Surrogate-model predictions

compound & functional & remark & work per unit area to separate the interface into two free surfaces [J/m^2] \\
\hline
C15 MgCu$_2$(100)/monoclinic HfZrO$_4$(001) [ferroelectric hafnia (100)] interface & ML-estimated r²SCAN+rVV10 & this method failed a lab check: work of separation & 1.64 \\
cubic Nb$_3$Ge(111)/cubic Nb$_3$Sn(111) interface & ML-estimated r²SCAN+rVV10 & - & 4.56 \\
hexagonal MgB$_2$(10$\bar{1}$1)/cubic LuNiSb(110) interface & ML-estimated r²SCAN+rVV10 & this method failed a lab check: work of separation & 1.94 \\
cubic Ir$_3$Ge$_7$(110)/c-BN(110) interface & ML-estimated r²SCAN+rVV10 & this method failed a lab check: work of separation & 1.08 \\
F-43m GaN(110) on Fm-3m LuN(100) & ML-estimated r²SCAN+rVV10 & - & 1.18 \\
rhombohedral ZnPdF$_6$(0001)/trigonal SiO$_2$(10$\bar{1}$0) interface & ML-estimated r²SCAN+rVV10 & - & 1.36 \\
cubic ScPd$_3$(111)/bcc Nb(111) interface & ML-estimated r²SCAN+rVV10 & - & 3.71 \\
bcc W(110) on a Rb2PtCl6(110) substrate & ML-estimated r²SCAN+rVV10 & this method failed a lab check: work of separation & 1.1 \\
Fd-3m LaNi2(100) on Pm-3m YPt3(100) & ML-estimated r²SCAN+rVV10 & - & 3.77 \\
tetragonal AlGaAs$_2$(100) [zincblende (110)]/orthorhombic P$_2$O$_5$(100) interface & ML-estimated r²SCAN+rVV10 & - & 0.35 \\
lanthanum chromite (100)/CuBS$_2$(101) interface & ML-estimated r²SCAN+rVV10 & - & 1.15 \\
orthorhombic Ge$_2$ON$_2$(110)/hexagonal GaN(10$\bar{1}$0) interface & ML-estimated r²SCAN+rVV10 & - & 2.58 \\
P6/mmm AlB2(0001) on 4H SiC(0001)A & ML-estimated r²SCAN+rVV10 & this method failed a lab check: work of separation & 3.97 \\
C40 NbGe$_2$(10$\bar{1}$0)/bcc W(110) interface & ML-estimated r²SCAN+rVV10 & - & 4.04 \\
cubic TiC(100)/cubic Ca(111) interface & ML-estimated r²SCAN+rVV10 & - & 1.78 \\
I4/mmm Pt2Si(112) on P42/mnm RuIn3(101) & ML-estimated r²SCAN+rVV10 & this method failed a lab check: work of separation & 2.66 \\